Neural-network predictions (not first-principles results):

BaAuO2 (C2/m, no. 12), 300 K by ML-r2SCAN meta-GGA → isotopically pure lattice thermal conductivity 3.6 W/mK
Mg7HgP16 (I-42d, no. 122), 300 K by ML-r2SCAN meta-GGA → isotopically pure lattice thermal conductivity 2.96 W/mK
CsSnBr3 (cesium tin bromide) (Pnma, no. 62), 300 K by ML-r2SCAN meta-GGA → isotopically pure lattice thermal conductivity 0.40 W/mK
K2ZnSiTe4 (C2/c, no. 15) by ML-r2SCAN meta-GGA → Tr(κ_L)/3 of the isotopically pure material at 300 K (BTE, r2SCAN functional) 0.34 W/mK
SrLaSi4N7 (C2/c, no. 15), 300 K by ML-r2SCAN meta-GGA → isotopically pure lattice thermal conductivity 6.1 W/mK
Sc2Ga5IrO12 (P-1), at 300 K by ML-r2SCAN meta-GGA → isotopically pure lattice thermal conductivity 13.0 W/mK
MnGaTaO6 (P42nm), at 300 K by ML-r2SCAN+U → isotopically pure lattice thermal conductivity 10.9 W/mK
Sr12Be3Cd2Se14S3 (Cc, no. 9), 300 K by ML-r2SCAN+rVV10 → isotopically pure lattice thermal conductivity 0.97 W/mK
V8SiS12 (Cm) by ML-r2SCAN+rVV10 → Tr(κ_L)/3 of the isotopically pure material at 300 K (BTE, r2SCAN functional) 6.3 W/mK
Hg8SbAsP2I4 (P1), temperature: 300 by ML-r2SCAN+rVV10 → Tr(κ_L)/3 of the isotopically pure material at 300 K (BTE, r2SCAN functional) 0.296 W/mK
Ca7Mg7Zn14WO31 (P1) by ML-r2SCAN meta-GGA → Tr(κ_L)/3 of the isotopically pure material at 300 K (BTE, r2SCAN functional) 5.1 W/mK
Ca3P2S8 (C2), at 300 K by ML-r2SCAN meta-GGA → isotopically pure lattice thermal conductivity 0.72 W/mK